HgK3Rb3Cl8 (space group R-3m) / ML-r²SCAN + SOC / conduction-band spin splitting 0.0 meV
Au3InSr (space group C2/m) / ML-r²SCAN / optical absorption per unit volume of a small spherical particle in water between 700 and 1350 nm 4.46 μm²/μm³
VMg2ScN4 (space group Pmn21) / ML-r²SCAN / elastic anisotropy index Aᵁ 0.32
In4Au2YLa (space group Amm2) / ML-r²SCAN / resistivity–mean free path product along the worst axis 36.2 ×10⁻¹⁶ Ω m²
Sn2TeO (space group R-3m) / ML-r²SCAN / cohesion energy 3.48 eV/atom
LaTh2Mg12Ir6 (space group R3m) / ML-r²SCAN / D(EF) 0.453 per eV per atom
MgBa6F14 (space group R-3) / ML-r²SCAN shifted to the HSE06 gap / real part of the refractive index for E ∥ c at 589 nm 1.52
Y2GeBr2 (space group P-3m1) / ML-r²SCAN + SOC / linear spin-splitting coefficient for holes 0.0000 eV Å
C8H14Br2N2O2 (space group P21/c) / ML-r²SCAN+rVV10 / ΔE to next CB 0.00 eV
Nb3Y3Dy2O15 (space group P-1) / ML-r²SCAN / mass per unit volume 6.32 g/cc
KHf2As3O12 (space group R-3c) / ML-r²SCAN shifted to the HSE06 gap / E_onset (direct absorption, α = 1/μm) 7.03 eV
Zn3Ag4CuCa2 (space group P21/c) / ML-r²SCAN / N(EF) 0.392 per eV per atom